{"compound": "Ag3BS3", "space_group": "C2/c", "system": "(100) surface, from the bulk band edges", "method": "ML-HSE06", "EA [eV]": 3.90}
{"compound": "Cu4HfS4", "space_group": "I-42m, #121", "system": "(001) face, from the bulk band edges", "method": "ML-r2SCAN", "EA [eV]": 3.97}
{"compound": "Ba2ScSbO6", "space_group": "P2_1/c, #14", "system": "(010) face, from the bulk band edges", "method": "ML-HSE06", "EA [eV]": 1.47}
{"compound": "YAuO3", "space_group": "Pbcm", "system": "(110) surface, from the bulk band edges", "method": "ML-HSE06", "EA [eV]": 2.81}